Machine-learning estimates, not calculations

With ML-predicted r2SCAN+rVV10, we obtain for tetragonal TiAl(101) covered by NaCl-type TbAs(100) an ideal work of separation (W_sep) of 1.92 J/m2. Calculations on monoclinic LaTaO4(100) covered by pyrochlore-type La2Zr2O7(110) with ML-predicted r2SCAN+rVV10 yield an ideal work of separation (W_sep) of 1.29 J/m2. With ML-predicted r2SCAN+rVV10, we obtain for Fm-3m Na2S(111) on P6322 BaAl2O4(0001) an ideal work of separation (W_sep) of 1.17 J/m2. Calculations on cubic GaAs(111)B covered by α-Ti3SiC2(0001) with ML-predicted r2SCAN+rVV10 (remark: this method failed a lab check: work of separation) yield an ideal work of separation (W_sep) of 3.67 J/m2. With ML-predicted r2SCAN+rVV10, we obtain for tetragonal SnF4(001) covered by monoclinic ZrTe3(001) (remark: this method failed a lab check: work of separation) an ideal work of separation (W_sep) of 0.24 J/m2. With ML-predicted r2SCAN+rVV10, we obtain for hexagonal Ru(0001) covered by cubic Co2MnGa(110) an ideal work of separation (W_sep) of 5.08 J/m2. With ML-predicted r2SCAN+rVV10, we obtain for Pm-3m K3OI(110) on F-43m BeSe(100) an ideal work of separation (W_sep) of 0.42 J/m2. With ML-predicted r2SCAN+rVV10, we obtain for monoclinic Nb6C5(11-1) covered by hexagonal LiPd(10-11) an ideal work of separation (W_sep) of 2.61 J/m2. With ML-predicted r2SCAN+rVV10, we obtain for cubic antiperovskite Sr3BiN(110) covered by pyrochlore Lu2Sn2O7(110) an ideal work of separation (W_sep) of 1.63 J/m2. Calculations on Pm-3m ZrRu(110) on P6422 TaSi2(10-10) with ML-predicted r2SCAN+rVV10 yield an ideal work of separation (W_sep) of 4.52 J/m2. With ML-predicted r2SCAN+rVV10, we obtain for Na(110) on a ScN(001) substrate (remark: this method failed its lab check) a separation work of 0.53 J/m2. Calculations on cubic TiRu(110) covered by cubic LaSe(100) with ML-predicted r2SCAN+rVV10 yield an ideal work of separation (W_sep) of 2.33 J/m2.